Approximate values: calculated results with some random noise added.

Entry for the Li interstitial at the interface between Ge and the Si(110) substrate (1.59 × 10¹⁴ atoms per square centimeter): approximate HSE06 interfacial segregation energy (Ge bulk reference) = about 0.05 eV.
Checked the approximate r²SCAN energy of segregation to the interface from within GaN for Cd replacing Ga or In at the interface of In0.25Ga0.75N grown on GaN(0001) (2.85 × 10¹⁴ atoms per square centimeter) (remark: a nearly equal site gives another shift) and got -0.21 eV.
The table lists the approximate HSE06 energy of segregation to the interface from within In0.5Ga0.5As for Te replacing As or P at the interface of In0.5Ga0.5As grown on InP(001) (1.43 × 10¹⁴ atoms per square centimeter) as about -0.04 eV.
[approximate HSE06] The energy of segregation to the interface from within Al0.5Ga0.5As for C incorporated on the As sublattice at the Al0.5Ga0.5As-on-GaAs(001) interface (1.56 × 10¹⁴ atoms per square centimeter) is -0.07 eV.
For a system consisting of O incorporated on the As sublattice at the In0.5Al0.5As-on-In0.5Ga0.5As(001) interface (1.44 × 10¹⁴ atoms per square centimeter), the approximate HSE06 energy of segregation to the interface from within In0.5Al0.5As is about -0.1 eV.
Based on approximate HSE06, the energy of segregation to the interface from within InP for Sb replacing As or P at the interface of In0.5Al0.5As grown on InP(001) (1.43 × 10¹⁴ atoms per square centimeter) is estimated at about 0.0 eV.
Approximate r²SCAN interfacial segregation energy (Si bulk reference) for an interfacial Ga_Ge or Ga_Si defect in the Si0.5Ge0.5/Si(110) heterostructure (1.19 × 10¹⁴ atoms per square centimeter) (remark: the alloy is an ordered stand-in): about -0.3 eV.
Method: approximate r²SCAN; property: energy of segregation to the interface from within Si0.75Ge0.25; structure: S in place of Ge or Si at the interface of Si on Si0.75Ge0.25(001) (0.83×10¹⁴ per cm²) (remark: the alloy is an ordered stand-in); value: 0.04 eV.
Approximate r²SCAN | interstitial sodium at the interface of Si0.75Ge0.25 grown on (110)-oriented silicon (0.6 × 10¹⁴ atoms per square centimeter) (remark: the alloy is an ordered stand-in) | energy of segregation to the interface from within Si0.75Ge0.25 | about -0.05 eV
We consider an interfacial Ga_Ge or Ga_Si defect in the Si0.5Ge0.5/Si(110) heterostructure (1.19 × 10¹⁴ atoms per square centimeter) (remark: the alloy is an ordered stand-in), for which the approximate HSE06 interfacial segregation energy (Si bulk reference) is -0.31 eV.
